Estimates, from a fitted model

Each compound, then its ML-estimated bulk modulus [gigapascals]
Ti2MgC | 112
Dy4CdO7 | 146
Ti6AlGeC4 | 166
Mn2CrVO6 | 132
Be3Se2S | 94
TbScS3 | 84
CrN6Se6 (Pnma) | 12.7
Re6Ni6O19 | 213